ML estimates for possibly hypothetical materials (not calculations):

Q: What does ML-r²SCAN+rVV10 give for tetragonal CuBSe2(103) grown on rhombohedral Bi4Te3(01-15) (remark: this method failed a lab check)?
A: The work of separation W_sep is 0.59 J/m2.

Task: estimate the ML-r²SCAN+rVV10 result for trigonal SrMg2As2(10-11) grown on orthorhombic Gd3NbO7(010) (remark: this method failed a lab check).
Answer: work of separation W_sep 0.87 J/m2

Task: estimate the ML-r²SCAN+rVV10 result for P6/mmm NbAu2(10-11) on P42/mnm SnO2(100) (remark: this method failed a lab check).
Answer: work of separation W_sep 2.16 J/m2

Q: What does ML-r²SCAN+rVV10 give for cubic SiGe(110) grown on tetragonal CuAl2(110) (remark: this method failed a lab check)?
A: The work of separation W_sep is 2.16 J/m2.